- amorphous As21Ge21Si10Se42Te6: ML-r2SCAN+D3 (remark: a learned potential made the glass) estimated Eg excluding tail states 1.51 eV
- monolayer PtSe2 on Cd(10-10): ML-r2SCAN+rVV10 unrelaxed W_sep 0.50 J/m²